Formula; Symmetry; System; Method; Ionization energy [eV]
serrabrancaite (MnPO4·H2O); -; (010)-oriented surface, from the bulk band edges; ML-HSE06 hybrid DFT; 9.02
Ca3Lu2Ga3As7; R3; (01-15) surface, from the bulk band edges; ML-r2SCAN+rVV10; 4.03